Surrogate-model predictions

Formula	Space group	System	Functional	Remark	Result
zinc telluride	-	diffusion of interstitial vanadium, +3 charge state	estimated r2SCAN meta-GGA	-	migration barrier 1.23 eV
indium gallium zinc oxide	P2/m	Sb_{Zn}-Zn_{Ga} associate, an ordered alloy	surrogate HSE06 hybrid DFT	-	E_b (neutral defects, positive if bound) 2.86 eV
ordered Hf0.5Zr0.5O2	Pc	F_{O}-Re_{Zr} associate, an ordered alloy	estimated HSE06 hybrid DFT	-	E_b (neutral defects, positive if bound) 0.91 eV
LaAlO3	R-3c	Cr migration by the interstitial mechanism, rhombohedral, charge +2	ML-r2SCAN meta-GGA	-	migration barrier 1.58 eV
tin(II) oxide	P4/nmm	V_{O}-mediated Si_{O} diffusion, tetragonal, -2 charge state	surrogate r2SCAN meta-GGA	-	migration barrier 2.41 eV
aluminium nitride	-	Ga_{Al}-Ta_{Al} associate	surrogate HSE06 hybrid DFT	-	E_b (Ga_{Al}[0] + Ta_{Al}[+] ⇌ (Ga_{Al}-Ta_{Al})[+], positive if bound) 0.03 eV
4H-carborundum	-	Sc_{Si}-H_{i} associate	estimated HSE06 hybrid DFT	-	E_b (Fermi energy at mid-gap, positive if bound) 1.69 eV
monoclinic zirconium(IV) oxide	-	Ga_{Zr}-K_{Zr} associate	estimated HSE06 hybrid DFT	-	E_b (neutral defects, positive if bound) 2.08 eV
zinc-blende Si0.5Ge0.5	-	Fe_{i}-H_{i} associate, an ordered alloy	estimated HSE06 hybrid DFT	-	E_b (Fe_{i}[0] + H_{i}[+] ⇌ (Fe_{i}-H_{i})[+], positive if bound) 0.59 eV
gallium monophosphide	-	diffusion of interstitial lanthanum, +3 charge state	ML-r2SCAN meta-GGA	-	migration barrier 1.45 eV
cubic scandium sesquioxide	-	W_{Sc}-Cr_{i} associate	ML-predicted HSE06 hybrid DFT	shallow levels aren't counted	(2-/3-) triple acceptor level above the valence band 5.58 eV
bixbyite In2O3	Ia-3	Cd on In's site next to F on O's site	ML-predicted HSE06 hybrid DFT	-	E_b (Cd_{In}[0] + F_{O}[+] ⇌ (Cd_{In}-F_{O})[+], positive if bound) 0.38 eV
CuAu-I ordered In0.5Ga0.5As	P-4m2	Ba_{In}-Ti_{Ga} associate, an ordered alloy	ML-predicted HSE06 hybrid DFT	-	E_b (Fermi energy at the conduction band edge, positive if bound) 0.34 eV
beta-trisilicon tetranitride	-	P_{N}-O_{i} associate	surrogate HSE06 hybrid DFT	shallow levels aren't counted	(2+/+) double donor level above the valence band 1.02 eV
disilicon dinitride oxide	Cmc21	Cl_{O}-S_{O} associate	ML-predicted HSE06 hybrid DFT	shallow levels aren't counted	(2+/+) double donor level below the conduction band 6.25 eV
elemental silicon	-	complex of the cobalt interstitial and the vanadium interstitial	ML-estimated HSE06 hybrid DFT	-	E_b (Co_{i}[0] + vanadium_{i}[0] ⇌ (Co_{i}-vanadium_{i})[0], positive if bound) 0.93 eV
hexagonal boron nitride	-	Ba_{B}-Ca_{B} associate	ML-estimated HSE06 hybrid DFT	shallow levels aren't counted	(-/2-) double acceptor level above the valence band 3.68 eV
rutile titanium(IV) oxide	-	Cu_{Ti}-F_{i} associate	surrogate HSE06 hybrid DFT	shallow levels aren't counted	(0/-) acceptor level above the valence band 0.55 eV
antiferrodistortive strontium titanium trioxide	-	As_{Sr}-Y_{Sr} associate	estimated HSE06 hybrid DFT	-	E_b (neutral defects, positive if bound) 0.65 eV
monoclinic hafnium(IV) oxide	P21/c	Br_{O}-Mn_{i} associate	ML-estimated HSE06 hybrid DFT	-	E_b (Br_{O}[+] + Mn_{i}[-] ⇌ (Br_{O}-Mn_{i})[0], positive if bound) 0.65 eV
gallium sesquioxide	C2/m	V_{Ga}-mediated As_{Ga} diffusion, β-phase, -3 charge state	ML-estimated r2SCAN meta-GGA	-	migration barrier 2.7 eV
aluminum(III) oxide	R-3c	diffusion of interstitial copper, corundum, neutral	estimated HSE06 hybrid DFT	-	migration barrier 1.5 eV
cuprite (red copper oxide)	-	V_{Cu}-C_{i} associate	ML-HSE06 hybrid DFT	shallow levels aren't counted	(0/-) acceptor level above the valence band 1.75 eV
alpha-quartz silicon(IV) oxide	-	Sn_{Si}-V_{Si} associate	surrogate HSE06 hybrid DFT	-	E_b (Sn_{Si}[0] + V_{Si}[0] + h⁺ ⇌ (Sn_{Si}-V_{Si})[+], positive if bound) 2.55 eV
titanium disilicide	Fddd	V_{Si}-mediated Mn_{Si} diffusion, C54	ML-r2SCAN meta-GGA	-	migration barrier 1.19 eV
BAs	F-43m	Mo migration by the vacancy mechanism, zinc-blende, on B's site, paired with a vacancy of B, charge +1	ML-estimated HSE06 hybrid DFT	-	migration barrier 3.92 eV
zinc monoxide	-	Ta_{Zn}-Li_{i} associate	ML-estimated HSE06 hybrid DFT	-	E_b (Fermi energy at mid-gap, positive if bound) -1.35 eV
hexagonal lanthanum sesquioxide	-	Zn_{La}-O_{i} associate	surrogate HSE06 hybrid DFT	-	E_b (Zn_{La}[-] + O_{i}[2-] ⇌ (Zn_{La}-O_{i})[3-], positive if bound) 0.31 eV
InP	F-43m	Cr migration by the interstitial mechanism, zinc-blende, charge +2	surrogate r2SCAN meta-GGA	-	migration barrier 0.97 eV
rutile germanium(IV) oxide	P42/mnm	Lu_{Ge}-V_{O} associate	surrogate HSE06 hybrid DFT	-	E_b (Fermi energy at mid-gap, positive if bound) 1.4 eV
gallium mononitride	-	Y_{Ga}-Y_{Ga} associate	ML-estimated HSE06 hybrid DFT	-	E_b (neutral defects, positive if bound) -0.11 eV
beryllium monoxide	P63mc	V_{Be}-mediated Fe_{Be} diffusion, wurtzite, -1 charge state	surrogate r2SCAN meta-GGA	-	migration barrier 2.33 eV